Estimates from a network trained on simulations (not first-principles results)

Ti4V10ZnC13 (Pm, #6) by ML-r²SCAN -> states at Fermi level 0.394 per eV per atom
Ba2Co2Cu2BPPd2 (R-3m, #166) by ML-r²SCAN -> states at Fermi level 0.370 per eV per atom
Nb3Fe2Co3Ge6 (P63/m, #176) by ML-r²SCAN -> states at Fermi level 0.478 per eV per atom
MgScPdRh3 (Cmmm, #65) by ML-r²SCAN -> states at Fermi level 0.76 per eV per atom